Note: every value here is a machine-learned estimate of the named method's result; none was calculated or measured. Some random noise has been added.

Surrogate r2SCAN+rVV10 predicts the interfacial work of separation for Re(0001) bonded to MoC(10-10) (tungsten carbide structure) with a sheet density of 4.9e14 C atoms per cm² in between (remark: this method has passed no lab check, and failed one on pairs that react) to be 4.2 J/m2.
For Pt(111) on La2O3(0001) (A-type sesquioxide structure) with 9.6 atoms of B per square nanometre trapped beneath the film (remark: this method failed a lab check: a work of adhesion's change between two substrates), the surrogate r2SCAN+rVV10 work of adhesion (energy per area to part the interface into relaxed surfaces, leaving the impurity where the energy is lower) is 2.3 J/m².
As for Bi(0001) on Al-ended 211 MAX-type V2AlC(0001) with 7.8 atoms of F per square nanometre where the two meet (remark: this method has passed no lab check, and failed one on pairs that react), the work of separation (relaxed, with the impurity staying on whichever surface gives the lower energy) with surrogate r2SCAN+rVV10 comes out at 0.3 J/m2.
For polar orthorhombic hafnia-type ZrO2(100) covered first with B at 3/4 monolayer coverage and then with Ni(001) (remark: this method failed a lab check: a work of adhesion's change between two substrates), the impurity-modified work of separation expected from surrogate r2SCAN+rVV10 is 1.4 J/m2.
